Surrogate-model predictions

Crystal, Symmetry, System, Theory, Pairing energy for neutral pair from neutral constituents (energy cost of separating the pair) [eV]
monoclinic HfO2, P21/c, W on Hf's site next to interstitial Na, ML-HSE06, 1.14